Surrogate-model predictions for materials that may not exist (not first-principles results)

When Ba2OTe [P4/nmm] (at 300 K) is calculated with ML-r²SCAN+rVV10, the isochoric heat capacity is 1.24 MJ/(m³ K).
We ran ML-r²SCAN+U on MnCrTi(TaO4)3 [R3c] (at 300 K) and found that its isochoric heat capacity is 2.71 MJ/(m³ K).
When BaMgSnSb2 [Cmc21] (at 300 K) is calculated with ML-r²SCAN+rVV10, the isochoric heat capacity is 1.20 MJ/(m³ K).
When CaMn2As2 [P3] (at 300 K) is calculated with ML-r²SCAN+rVV10, the isochoric heat capacity is 1.84 MJ/(m³ K).
We ran ML-r2SCAN on Na2BaGa4Si4O16 [Iba2] (at 300 K) and found that its isochoric heat capacity is 2.16 MJ/(m³ K).
When CsRb3Cu3HgO4 [C2] (at 300 K) is calculated with ML-r²SCAN+rVV10, the isochoric heat capacity is 1.53 MJ/(m³ K).
We ran ML-r²SCAN+rVV10 on Y4HfNb2O12 [C2/m] (at 300 K) and found that its isochoric heat capacity is 2.56 MJ/(m³ K).
We ran ML-r²SCAN+U on La2ZnPtO6 [P21/c] (at 300 K) and found that its isochoric heat capacity is 2.68 MJ/(m³ K).
We ran ML-r²SCAN+rVV10 on CaSrBeP2 [Cmce] (at 300 K) and found that its isochoric heat capacity is 1.66 MJ/(m³ K).
When MgV4S8 [F-43m] (at 300 K) is calculated with ML-r2SCAN, the isochoric heat capacity is 1.95 MJ/(m³ K).
When Tl2Cu2PuS4 [Pmna] (at 300 K) is calculated with ML-r2SCAN, the isochoric heat capacity is 1.72 MJ/(m³ K).
We ran ML-r²SCAN+U on CaZn3V4O12 [P-1] (at 300 K) and found that its isochoric heat capacity is 3.19 MJ/(m³ K).
We ran ML-r²SCAN+rVV10 on CsKSiTeS2 [C2/m] (at 300 K) and found that its isochoric heat capacity is 1.13 MJ/(m³ K).
When LaYScBO6 [Ima2] (at 300 K) is calculated with ML-r2SCAN, the isochoric heat capacity is 2.49 MJ/(m³ K).
When Sr2Ca2LuV2SbO12 [P21] (at 300 K) is calculated with ML-r²SCAN+U, the isochoric heat capacity is 2.67 MJ/(m³ K).
We ran ML-r²SCAN+U on GeV2O6 [C2/m] (at 300 K) and found that its isochoric heat capacity is 2.92 MJ/(m³ K).
We ran ML-r2SCAN on Ca2HfO4 [C2/m] (at 300 K) and found that its isochoric heat capacity is 2.30 MJ/(m³ K).
We ran ML-r²SCAN+rVV10 on Mg3Sb2Se6 [R3] (at 300 K) and found that its isochoric heat capacity is 1.47 MJ/(m³ K).
When SnAs2O5 [C2/c] (at 300 K) is calculated with ML-r2SCAN, the isochoric heat capacity is 2.11 MJ/(m³ K).
We ran ML-r²SCAN+rVV10 on Cs2CdHgAs2 [P3m1] (at 300 K) and found that its isochoric heat capacity is 1.18 MJ/(m³ K).
When BaSr2Zr3O9 [P-4] (at 300 K) is calculated with ML-r2SCAN, the isochoric heat capacity is 2.41 MJ/(m³ K).
We ran ML-r²SCAN+rVV10 on FrMg4Sb3 [P4/mmm] (at 300 K) and found that its isochoric heat capacity is 1.19 MJ/(m³ K).
When Sc6NiSi2Se14 [P3] (at 300 K) is calculated with ML-r2SCAN, the isochoric heat capacity is 1.70 MJ/(m³ K).
We ran ML-r²SCAN+rVV10 on MnSb2S4 [R-3m] (at 300 K) and found that its isochoric heat capacity is 1.71 MJ/(m³ K).